Learned estimates of DFT results for possibly hypothetical materials (not first-principles results).

Task: estimate the ML-HSE06 result for the (101) surface of C22H26F4I2N4O2 (P-1) (from the bulk band edges).
Answer: ionisation energy 6.18 eV